Predictions of a model fitted to DFT for materials that may not exist (not simulated directly)

| Formula | Theory | Remark | DC dielectric constant |
|---|---|---|---|
| amorphous Si84B8Nb8 oxide | ML-r²SCAN | a learned potential made the glass | 4.16 |
| amorphous Si72Mg25B3 oxide | ML-r²SCAN | a learned potential made the glass | 5.17 |
| melt-quenched amorphous Al0.61Ti0.22Zr0.17O1.695 | ML-r²SCAN | a learned potential made the glass | 14.7 |
| melt-quenched amorphous Ta0.56Zr0.15O0.09H0.2 (2.474 g/cc) | ML-r²SCAN | a learned potential made the glass | 17.8 |
| melt-quenched amorphous Si0.55Te0.45 | ML-r²SCAN | a learned potential made the glass | 12.2 |
| amorphous Hf52Al48 oxynitride with 40% N | ML-r²SCAN | a learned potential made the glass | 16.8 |
| melt-quenched amorphous Ti0.6Al0.28Ta0.12O1.92 | ML-r²SCAN | a learned potential made the glass | 21.2 |
| melt-quenched amorphous Ge0.76Y0.24O1.88 | ML-r²SCAN | a learned potential made the glass | 9.8 |
| melt-quenched amorphous AlBSiOxNy (Al:B:Si = 56:27:17, O:N = 64:36) | ML-r²SCAN | a learned potential made the glass | 7.5 |
| amorphous Zr64Ti28Ta8 oxide | ML-r²SCAN | a learned potential made the glass | 24.9 |
| amorphous In53La47 oxide | ML-r²SCAN | a learned potential made the glass | 20.4 |
| melt-quenched amorphous SiTaZrOxNy (Si:Ta:Zr = 68:19:13, O:N = 69:31) | ML-r²SCAN | a learned potential made the glass | 9.1 |
| melt-quenched amorphous Zn0.41In0.33Ge0.26O1.425 | ML-r²SCAN | a learned potential made the glass | 12.9 |
| amorphous Ta41Hf31S28 oxide | ML-r²SCAN | a learned potential made the glass | 12.6 |
| melt-quenched amorphous Ga0.58Al0.42O1.5 | ML-r²SCAN | a learned potential made the glass | 10.2 |
| melt-quenched amorphous SiLaOxNy (Si:La = 59:41, O:N = 56:44) | ML-r²SCAN | a learned potential made the glass | 15.8 |